# Neural-network predictions for materials that may not exist (not first-principles results)

crystal  theory  remark  mass density (ρ) [g/cm^3]
amorphous Ag29Ti11Te60 (at.%)  ML-r²SCAN+rVV10  a learned potential made the glass  6.67
amorphous Zr0.7Mg0.3O0.886N0.543  ML-r²SCAN+rVV10  a learned potential made the glass  4.95
amorphous Bi56Si15P29 (at.%)  ML-r²SCAN+rVV10  a learned potential made the glass  6.31
amorphous Zn27Te57S16 (at.%)  ML-r²SCAN+rVV10  a learned potential made the glass  5.14
amorphous (Sc2O3)0.887(GeO2)0.113  ML-r²SCAN+rVV10  a learned potential made the glass  3.90
amorphous (La2O3)0.303(HfO2)0.485(Lu2O3)0.212  ML-r²SCAN+rVV10  a learned potential made the glass  7.99
amorphous Fe53W19Ni11B17 (at.%)  ML-r2SCAN  a learned potential made the glass  10.60
amorphous (HfO2)0.503(GeO2)0.38(Ta2O5)0.117  ML-r²SCAN+rVV10  a learned potential made the glass  7.12
amorphous In88Sc8Ge4 oxide  ML-r²SCAN+rVV10  a learned potential made the glass  6.59
amorphous Zr53Ti20Al16Si11 oxide  ML-r²SCAN+rVV10  a learned potential made the glass  4.53
amorphous Si33Co37Zr30  ML-r2SCAN  a learned potential made the glass  6.57
amorphous Si61W39 oxide  ML-r²SCAN+rVV10  a learned potential made the glass  3.73